Rough figures, taken from calculations and perturbed at random

We ran approximate HSE06 on substitutional Hf on the Si sublattice in β-Si3N4 and found that its 0/-1 thermodynamic level below the CBM is 1.25 eV.

We ran approximate r2SCAN on F in interstitial configuration carrying total charge -1 in GeO2 (rutile) and found that its migration barrier (along [0 0 1]) is 0.28 eV.

We ran approximate HSE06 on Ga on Hf's site next to a vacancy of O in HfZrO4 [Pc] (an ordered alloy) and found that its reaction energy gain for Ga_Hf(-1) + v_O(0) → Ga_Hf–v_O(-1) is 1.27 eV.

When the Ca_Y-N_O complex in cubic Y2O3 is calculated with approximate HSE06 (remark: the host may rearrange around Ca_Y–N_O(+5); Ca_Y–N_O(+5) may not be converged; the host may rearrange around Ca_Y(+1)), the binding energy (positive if they attract) (Fermi level at the host's own trapped hole's level) is 1.44 eV.